Rough figures, taken from calculations and perturbed at random.

For Mg on In's site next to a vacancy of P in zinc-blende InP (F-43m), the metastable (1+/2+) defect level above the top of the valence band expected from approximate r2SCAN is 0.55 eV.
With the approximate r2SCAN functional, the E_m in the (0 0 1) plane for vanadium migration by the interstitial mechanism in MoS2 (P63/mmc, bulk 2H, charge +2, unpaired electrons: 3) (remark: r2SCAN's barrier changed by -0.14 eV from the smaller supercell to the larger, so it may not be converged in the cell's size) works out to about 1.13 eV.
In the approximate HSE06 description of a S–Sc defect pair (S(N)–Sc(Al)) in wurtzite aluminum nitride, the pair binding energy (> 0 is attractive) for neutral defects is 0.58 eV.
For a Σ9(114) grain boundary in Mo with O at interstitial site 1 and C at interstitial site 3, the per-defect segregation energy at the approximate r²SCAN (VASP, on a learned potential's structure, cutoff ev: 450, mesh ang: 32, semicore: True) level of theory is -1.62 eV.
Approximate r2SCAN predicts the pair binding energy (> 0 is attractive) for V(Si) (q = 0) + H(i) (q = +1) ⇌ (V(Si)–H(i)) (q = +1) for a vacancy of Si next to interstitial H in Si2N2O (Cmc21) (remark: the host may rearrange around v_Si–H_i(+1); v_Si can rearrange into a lower defect) to be 1.85 eV.
Estimated metastable (6+/7+) defect level below the bottom of the conduction band for a C–C defect pair (C(O)–C(O)) in bixbyite indium oxide (No. 206) (remark: C_O–C_O(+6) may not be converged; a level of C_O–C_O may be missing) (approximate HSE06): about 2.73 eV.
For an O–Si defect pair (O(C)–Si(C)) in 4H-silicon carbide, approximate HSE06 gives the pair binding energy (> 0 is attractive) for O(C) (q = +2) + Si(C) (q = 0) ⇌ (O(C)–Si(C)) (q = +2) as about 0.1 eV.
The short answer is that the approximate r²SCAN+rVV10 with HSE06 band edges valence band offset ΔE_v (positive if lower in BiCuS2) for Pm-3m CsCl(100) on Pnma BiCuS2(001) is about -2.91 eV.
Our approximate r²SCAN (VASP, relaxed) estimate of the electron Schottky barrier shift Δφ_Bn for Se for Si in plane 2 (site 1, with 1 Ti and 4 Si as neighbours) at a contact of amorphous Ti0.50Si0.50 on Si, wide sample 1 is about -0.1 eV.
For Tl substituting for Ge or Si at the Si/Si0.75Ge0.25(001) interface (sheet concentration of 1.66×10¹⁴ atoms/cm²) (remark: the alloy is an ordered stand-in), the approximate r2SCAN impurity segregation energy (interface minus bulk Si0.75Ge0.25) is -0.05 eV.
With approximate r2SCAN, the lowest energy found relative to the nearest-neighbour configuration for defects 2.99 Å apart in charge state +2 for a S–Si defect pair (S(N)–Si(B)) in boron nitride (No. 216) is about -1.8 eV.
